Output of a DFT surrogate for possibly hypothetical materials:

With ML-r2SCAN, we obtain for ThPCl (P4/nmm, #129) a pressure coefficient of the band gap dE_g/dP of -46 meV/GPa.

With ML-r2SCAN, we obtain for ordered Ba1.5Sr0.5ZnTeO6 (R3m, #160) a pressure coefficient of the band gap dE_g/dP of 55 meV/GPa.

Calculations on Sr4BaTe5 (I4/mmm) with ML-r2SCAN+rVV10 yield a pressure coefficient of the band gap dE_g/dP of -64 meV/GPa.

Calculations on GaPOS3 (P1, #1) with ML-r2SCAN yield a pressure coefficient of the band gap dE_g/dP of -35 meV/GPa.